# ML estimates for possibly hypothetical materials (not calculations)

When Sr3Y9Si8Ag28 in P21 is calculated with ML-DFT-r2SCAN, the absorption cross section per unit volume of a small sphere in water from 700 to 1350 nm is 5.5 μm²/μm³.
We ran ML-DFT-r2SCAN on BiPd12Mn3 in P4/mmm and found that its absorption cross section per unit volume of a small sphere in water from 700 to 1350 nm is 4.5 μm²/μm³.
We ran ML-DFT-r2SCAN on Re4Co5Mn6Ge10 in Pma2 and found that its absorption cross section per unit volume of a small sphere in water from 700 to 1350 nm is 4.2 μm²/μm³.
When Ac4C2N5 in C2/m is calculated with ML-DFT-r2SCAN, the absorption cross section per unit volume of a small sphere in water from 700 to 1350 nm is 9 μm²/μm³.